A fitted model's guesses

Cs2PdCl2F2 (Cmmm) was studied in ML-r²SCAN+rVV10, where its m$_h$* equals 6.2 mₑ.
Within ML-r²SCAN+rVV10, Rb$_2$LiEuBr$_6$ (Fm$\bar{3}$m) is found to have a m$_h$* of 1.88 mₑ.
C11H13N2O2PS (P-1) was studied in ML-r²SCAN+rVV10, where its m$_h$* equals 10.1 mₑ.
Within ML-r²SCAN+rVV10, ZrHTeF (R3m) is found to have a m$_h$* of 0.65 mₑ.
Within ML-r²SCAN+rVV10, Fr4Cs2Al6As6O3 (Cm) is found to have a m$_h$* of 1.07 mₑ.
Within ML-r²SCAN, RbIn$_4$Ga$_8$HCO$_{20}$ (P$\bar{1}$) is found to have a m$_h$* of 10.7 mₑ.
TiSn$_3$O$_8$ (Immm) was studied in ML-r²SCAN, where its m$_h$* equals 1.62 mₑ.
Within ML-r²SCAN+rVV10, RbBa$_2$YTe$_4$ (Cmmm) is found to have a m$_h$* of 0.65 mₑ.
Gd$_7$LuMo$_{12}$O$_{48}$ (Cm) was studied in ML-r²SCAN, where its m$_h$* equals 21.5 mₑ.
Within ML-r²SCAN+rVV10, NH4Sn(SO4)F (P21/c) is found to have a m$_h$* of 3.9 mₑ.
Within ML-r²SCAN+rVV10, Mg$_5$Bi$_2$H$_4$C$_{13}$ (C2) is found to have a m$_h$* of 0.90 mₑ.
Ag$_2$Cu$_2$SeO$_5$ (P2$_1$) was studied in ML-r²SCAN, where its m$_h$* equals 4.2 mₑ.
Within ML-r²SCAN, Be$_2$GeO$_4$ (Pnnm) is found to have a m$_h$* of 1.91 mₑ.
Bi$_2$InRhO$_6$ (P2$_1$/c) was studied in ML-r²SCAN, where its m$_h$* equals 2.36 mₑ.
Within ML-r²SCAN+rVV10, Bi$_7$SeBr$_7$O$_9$ (P1) is found to have a m$_h$* of 3.4 mₑ.
Within ML-r²SCAN, RbTlMgF4 (I4mm) is found to have a m$_h$* of 1.91 mₑ.
Fr$_2$PuSe$_3$ (C2/m) was studied in ML-r²SCAN+rVV10, where its m$_h$* equals 2.97 mₑ.
Within ML-r²SCAN, MgP$_2$O$_7$ (P$\bar{1}$) is found to have a m$_h$* of 9.4 mₑ.
Within ML-r²SCAN, MgPtNpO$_6$ (R$\bar{3}$m) is found to have a m$_h$* of 5.4 mₑ.
C$_{14}$H$_{16}$N$_2$O$_8$Zn (P$\bar{1}$) was studied in ML-r²SCAN+rVV10, where its m$_h$* equals 9.9 mₑ.
NiGe2O6 (Pnnm) was studied in ML-r²SCAN, where its m$_h$* equals 2.11 mₑ.
SrPuN$_2$ (R$\bar{3}$m) was studied in ML-r²SCAN, where its m$_h$* equals 1.10 mₑ.
Within ML-r²SCAN, TiAs4O12 (C2/c) is found to have a m$_h$* of 6.1 mₑ.
Ca$_3$Ti$_2$O$_7$ (Cmc2$_1$) was studied in ML-HSE, where its m$_h$* equals 4.8 mₑ.